A fitted model's guesses for materials that may not exist (not calculations):

According to ML-r2SCAN+rVV10 with HSE06 band edges, K(110)/Ca-terminated CaTiO3(010) (orthorhombic perovskite type) has an electron barrier of 0.44 eV.
According to ML-r2SCAN+rVV10 with HSE06 band edges, Sb(0001)/LiCl(110) (rock salt type) has an electron barrier of 4.32 eV.